Surrogate-model predictions

{"compound": "rutile germanium(IV) oxide", "system": "carbon replacing germanium next to nitrogen replacing oxygen", "method": "ML-predicted HSE06", "binding energy (positive if they attract) (C_Ge(0) + N_O(-1) → C_Ge–N_O(-1)) [eV]": 0.63}